# Neural-network predictions for possibly hypothetical materials

ML-HSE06+D3 run on monoclinic NaSiO(VO4) in P2_1/c, no. 14 finished: enthalpy of formation = -2.56 eV/atom
ML-r2SCAN run on triclinic Bi3PtO7 in P-1, no. 2 finished: bulk modulus B = 101 GPa
ML-r2SCAN+rVV10 with HSE06 band edges run on cubic PbSe(100)/orthorhombic LaYO3(100) finished: VBO (PbSe − LaYO3) = 2.52 eV
ML-r2SCAN with hybrid band edges run on a-Pb0.8Ta0.2O2.1 on a GaN substrate (remark: a learned potential made the glass; this method failed a lab check) finished: electron barrier height = 0.35 eV